Per our discussion, Er3Ni29Si4Ga10 has an ML-estimated elastic stiffness constant C11 of 270 GPa.
Chapter 3 focuses on Ba0.5Sr0.5O, with an ML-estimated C11 of 140 GPa.
ML-estimated elastic stiffness c_11 [Co0.4Pt0.6 [P63/mmc]] = 324 GPa
Update: KNiBr3 ML-estimated elastic constant c11 is 33.7 GPa.